Q: What does ML-r2SCAN+rVV10 give for monoclinic Lu2SiO5(20-1) deposited on cubic BaSnO3(110), coincidence cell 3 (remark: this method failed a lab check)?
A: The work of separation is 1.83 J/m².

Task: estimate the ML-r2SCAN+rVV10 with HSE06 band edges result for body-centered cubic Mo(100) on a monoclinic Cu2GeSe3(010) substrate (remark: this method failed a lab check).
Answer: electron barrier 0.02 eV

Task: estimate the ML-DFT (r2SCAN) result for amorphous Si0.62Al0.26Ga0.12 (remark: a learned potential made the glass).
Answer: density 3.73 g/cm³

Q: What does ML-r2SCAN+U give for Cr3Mn8O24W4 (space group #15)?
A: The formation energy is -2.17 eV/atom.

Q: What does ML-hybrid DFT (HSE06) give for Ba9SrIn6IrO22 (space group R-3c)?
A: The electronic permittivity is 4.20.

Task: estimate the ML-r2SCAN+rVV10 with HSE06 band edges result for rhombohedral Y2C(0001) on a trigonal La2O3(0001) substrate (remark: this method failed a lab check).
Answer: electron barrier 0.77 eV

Task: estimate the ML-DFT (r2SCAN) result for Ba2BiInS5(112) (space group #36).
Answer: surface energy 0.53 J/m2

Q: What does ML-DFT (r2SCAN) give for a-SiO2/a-HfO2 (oxide layer: 75% La + 25% Ta) (remark: a learned potential made the glass; this method failed a lab check; the HfO2 is largely crystalline)?
A: The threshold shift is -0.501 V.

Q: What does ML-DFT (r2SCAN) give for Cu2NO2Sc(11-20) (space group #156)?
A: The surface energy is 1.09 J/m2.

Task: estimate the ML-r2SCAN+rVV10 result for amorphous Ge0.53Zr0.18Si0.18Nb0.11O2.06 (remark: a learned potential made the glass).
Answer: formation energy -2.38 eV/atom

Task: estimate the ML-r2SCAN+rVV10 result for Cs2MgTlI4Br (space group P-1).
Answer: predicted band gap 3.63 eV

Q: What does ML-DFT (r2SCAN) give for Cu3In2Si (space group #194)?
A: The phonon-limited resistivity at 300 K is 9.1 μΩ cm.

Q: What does ML-r2SCAN+rVV10 with HSE06 band edges give for high-temperature BaGeO3(001)/cubic SrTiO3(100)?
A: The valence offset (film less substrate) is -1.02 eV.

Task: estimate the ML-DFT (r2SCAN) result for VNi2 on Ge(111).
Answer: interface energy 0.53 J/m²

Q: What does ML-r2SCAN+rVV10 with HSE06 band edges give for Cr(110) on a rutile-type ZnF2(100) substrate?
A: The electron barrier is 1.39 eV.

Q: What does ML-DFT (r2SCAN) give for the Si_Cu–Cu_Si double antisite in CuLaSi3 (space group #107) (charge: 0)?
A: The energy to exchange two nearby atoms is 0.73 eV.

Q: What does ML-DFT (r2SCAN) give for AlBaPd(101) (space group #62)?
A: The surface energy is 0.45 J/m2.

Task: estimate the ML-DFT (r2SCAN) result for O4TiZn2 (space group #91).
Answer: static dielectric constant 23.6

Task: estimate the ML-r2SCAN+rVV10 result for the NiSi2(110)/monolayer WSi2N4 contact.
Answer: unrelaxed work of separation 0.34 J/m²

Q: What does ML-DFT-PBEsol give for La4N8NiTiW7Zr (space group #71)?
A: The predicted band gap is 0.00 eV.

Task: estimate the ML-hybrid DFT (HSE06) result for the point defect As(Se) in Pd3Rb2Se4 (space group #70) (remark: further charges may be stable).
Answer: transition level above valence band (0/-1) 0.74 eV

Task: estimate the ML-r2SCAN+rVV10 result for the TiTe2/monolayer GaSe contact.
Answer: unrelaxed work of separation 0.25 J/m²

Q: What does ML-r2SCAN+rVV10 give for ordered Hg0.5Cd0.5S (space group #11)?
A: The hole mass is 0.67 m_e.

Q: What does ML-hybrid DFT (HSE06) give for LaNbO8Ra2Zn2 (space group #7)?
A: The electronic permittivity is 4.24.

Task: estimate the ML-DFT (r2SCAN) result for the (101) surface of Pd2CrSn (space group I4/mmm).
Answer: surface energy 1.42 J/m2

Q: What does ML-DFT (r2SCAN) give for amorphous As30Y28Al28Ta14 oxide (remark: a learned potential made the glass)?
A: The formation energy is -2.94 eV/atom.

Q: What does ML-DFT (r2SCAN) give for LaAcSnO4 (space group P4/n)?
A: The formation energy is -2.99 eV/atom.

Task: estimate the ML-r2SCAN+rVV10 with HSE06 band edges result for Pb(111) on an In2O3(01−12) (corundum type) substrate.
Answer: electron barrier -0.23 eV

Q: What does ML-DFT (r2SCAN) give for a LaZn/Ga2AsSb(001) Schottky junction?
A: The interface energy is -1.75 J/m².

Q: What does ML-DFT (r2SCAN) give for Co2MgSe4 (space group #227) (300 K)?
A: The isotopically pure lattice thermal conductivity is 13.4 W/(m K).

Task: estimate the ML-DFT (r2SCAN) result for AlNiU(115) (space group #38).
Answer: work function 3.51 eV

Task: estimate the ML-r2SCAN+rVV10 result for Ba4MnP4 (space group #137).
Answer: formation energy -1.12 eV/atom